Estimates for ideal, clean interfaces

With ML-predicted r²SCAN+rVV10, we obtain for tetragonal tantalum dioxide (100) on orthorhombic lanthanum rhodate (110) (remark: this method failed a lab check: work of separation) an ideal work of separation of 1.59 J m-2.